# Machine-learning estimates for real and hypothetical materials

ML-r²SCAN run on V2Co3Zn [P31m] finished: plasma frequency = 2.14 eV
ML-r2SCAN+rVV10 run on TbThPd [No. 132], (100) face finished: electron work function = 3.23 eV